# A fitted model's guesses (not first-principles results)

Q: What does ML-r2SCAN with HSE06 band edges give for a germanium antisite on the hafnium site in Ge2 Hf1 O6 (C2/c) (remark: further charges may be stable)?
A: The E(+1/0) - E<sub>VBM</sub> is 1.0 eV.

Q: What does ML-DD-RSH-CAM give for a nitrogen antisite on the lanthanum site in La2 Mg3 N4 (C2/c) (remark: further charges may be stable)?
A: The E(+1/0) - E<sub>VBM</sub> is 1.1 eV.

Task: estimate the ML-r2SCAN with HSE06 band edges result for Al on Mg's site in CaMgSi (Pnma) (remark: further charges may be stable).
Answer: E(+1/0) - E<sub>VBM</sub> 0.3 eV

Task: estimate the ML-r2SCAN with HSE06 band edges result for a hydrogen interstitial in Ag3 Au1 Se2 (I4<sub>1</sub>32) (remark: further charges may be stable).
Answer: E(+1/0) - E<sub>VBM</sub> 0.9 eV

Task: estimate the ML-DD-RSH-CAM result for F vacancy in PdIrF6 (P-31c) (remark: further charges may be stable).
Answer: E(+1/0) - E<sub>VBM</sub> 1.8 eV

Q: What does ML-DD-RSH-CAM give for aluminum-site silicon in Al2 P4 Sr3 (C2/c) (remark: further charges may be stable)?
A: The E(+1/0) - E<sub>VBM</sub> is 2.0 eV.

Q: What does ML-HSE06 hybrid DFT give for antimony-site tellurium in La1 O1 Sb1 Zn1 (P4/nmm) (remark: further charges may be stable)?
A: The E(+1/0) - E<sub>VBM</sub> is 0.6 eV.

Task: estimate the ML-HSE06 hybrid DFT result for palladium-site cerium in N2 O6 Pd1 (P2<sub>1</sub>/c) (remark: further charges may be stable).
Answer: E(+1/0) - E<sub>VBM</sub> 2.3 eV